Task: estimate the ML-r2SCAN+rVV10 result for R-3m PdCoO2(0001) on P63/mmc CrSb(10-10) (remark: this method failed a lab check).
Answer: interfacial work of separation 3.63 J/m2

Q: What does ML-r2SCAN give for a neutral Pt vacancy in LaPt5 (P6/mmm) (Pt-rich)?
A: The defect formation enthalpy ΔHf is 1.15 eV.

Task: estimate the ML-r2SCAN result for Al3SeO6(BO3) (P6_3, No. 173).
Answer: electron effective mass 0.76 m0

Q: What does ML-r2SCAN+rVV10 give for As and La on each other's sites in La5Si2As (I4/mcm) (charge: 0)?
A: The antisite pair formation energy (nearby sites) is 3.34 eV.

Q: What does ML-r2SCAN+U, with HSE06's ε∞ give for Mg2NiO4 (Cm)?
A: The εs is 10.3.

Q: What does ML-r2SCAN+rVV10 give for Pm-3m SrTiO3(110) on R-3c ScBO3(10-14) (remark: this method failed a lab check)?
A: The interfacial work of separation is 1.51 J/m2.

Task: estimate the ML-HSE06 + SOC result for the junction between InP and In0.1875Ga0.8125As0.4375P0.5625 on InP(001) (remark: this method failed a lab check).
Answer: valence band offset (first layer relative to the second layer) -0.43 eV

Task: estimate the ML-r2SCAN with HSE06 band edges result for the V2AlC/AlGaN2(0001) interface (remark: this method failed a lab check).
Answer: electron injection barrier 1.35 eV

Task: estimate the ML-r2SCAN with HSE06 band edges result for Ni on Zn's site in ZnWO3F2 (Cmcm) (remark: further charges may be stable).
Answer: E(0/+1) - E_VBM 1.62 eV

Task: estimate the ML-r2SCAN+rVV10 result for W2Si3As3S4 (P312) (remark: without LO-TO splitting).
Answer: maximum zone-center phonon frequency (no LO-TO splitting) 552 cm^-1

Q: What does ML-r2SCAN give for NaSrTi4Se6 (P-3m1, No. 164)?
A: The predicted VBM–CBM gap is 0.00 eV.

Q: What does ML-r2SCAN+rVV10 give for the (101) surface of Pd2GeCu (Pmmn)?
A: The E_surf is 1.57 J/m2.

Q: What does ML-r2SCAN give for the interface between Tl3In and a-Al2O3 (remark: a learned potential made the glass)?
A: The work of separation with slabs frozen at the interface geometry is 0.31 J/m2.

Task: estimate the ML-LDA result for Cd4MgSe5 (I-4).
Answer: bulk modulus B 56 GPa

Q: What does ML-r2SCAN give for the (001) surface of TiW2O8 (C2/m)?
A: The ionization energy is 9.06 eV.

Q: What does ML-r2SCAN+rVV10 give for Sn2BiF (P2_1/m, No. 11)?
A: The predicted VBM–CBM gap is 0.00 eV.

Task: estimate the ML-r2SCAN result for the (101) Ag3AuGa surface (Pnma, No. 62).
Answer: work function Φ 4.42 eV

Q: What does ML-r2SCAN+rVV10 give for ML WSi2N4 in contact with ZrN(100)?
A: The unrelaxed interfacial cleavage energy is 0.61 J/m2.

Task: estimate the ML-r2SCAN result for the S impurity in W at T = 600 K.
Answer: GB segregation free energy -2.93 eV

Task: estimate the ML-r2SCAN result for the (101) surface of Ni3S(SH)4 (Pnma).
Answer: ionization energy 4.75 eV

Q: What does an ML model of a dielectric-dependent hybrid + SOC give for AgNbO3/Ba0.5Ca0.5Hf0.25Sn0.75O3 on BaHf0.75Sn0.25O3(001) (remark: this method failed a lab check)?
A: The valence band offset (first layer relative to the second layer) is 1.23 eV.

Task: estimate the ML-HSE06 result for melt-quenched amorphous 78SiO2·11.6Y2O3·10.4Sc2O3 (remark: a learned potential made the glass).
Answer: predicted bandgap energy with band tails included 5.78 eV

Task: estimate the ML model of a calculation of effective masses (r2SCAN on HSE06's structure, without spin-orbit coupling) result for MgCdAl2SiS3 (Pc, No. 7).
Answer: average effective mass of holes 0.94 m0

Task: estimate the ML-r2SCAN+rVV10 result for tetragonal Mo2B(001)/cubic BaSnO3(110) (remark: this method failed a lab check).
Answer: interfacial work of separation 3.05 J/m2

Task: estimate the ML-HSE06 result for Ba3Ca3Al4N8 (Cm, No. 8).
Answer: predicted VBM–CBM gap 2.89 eV

Q: What does ML-r2SCAN+rVV10 with HSE06 band edges give for NiAl(110) on LaGaO3(100) (orthorhombic perovskite structure)?
A: The electron injection barrier is 1.78 eV.

Q: What does ML-r2SCAN give for MgAlO(BO3) (Ccc2, No. 37)?
A: The mh is 9.0 m0.

Task: estimate the ML-r2SCAN+rVV10 result for Zr(SeO3)2 (R-3, No. 148).
Answer: predicted VBM–CBM gap 4.09 eV

Task: estimate the ML-r2SCAN with HSE06's shift result for melt-quenched amorphous (ZrO2)0.864(Sc2O3)0.136 (remark: a learned potential made the glass; this method failed a lab check).
Answer: predicted Tauc band gap 5.13 eV

Task: estimate the ML-r2SCAN+rVV10 with HSE06 band edges result for cubic Rb2TeCl6(111)/cubic AlP(110).
Answer: valence band offset (film relative to the substrate) -1.52 eV

Task: estimate the ML-r2SCAN+rVV10 result for Na3Li2I3Br2 (I4/mmm).
Answer: mh 1.89 m0

Q: What does ML-r2SCAN+rVV10 with HSE06 band edges give for ML TiS3 in contact with TiS2 (remark: this method failed a lab check)?
A: The electron injection barrier is 0.88 eV.